According to ML-r2SCAN shifted to the HSE06 gap, SrCa$_{2}$MoO$_{6}$ (P2$_{1}$/c) has a birefringence at long wavelengths of 0.036.
According to ML-r2SCAN+rVV10 shifted to the HSE06 gap, Cs$_{2}$AlCrP$_{4}$S$_{14}$ (Pm) has a birefringence at long wavelengths of 0.136.
At the ML-r2SCAN+rVV10 shifted to the HSE06 gap level, RbNaCd$_{3}$S$_{4}$ (Cm) shows a birefringence at long wavelengths of 0.051.
At the ML-r2SCAN shifted to the HSE06 gap level, Na4ZrW4O16 (I41/a) shows a birefringence at long wavelengths of 0.0099.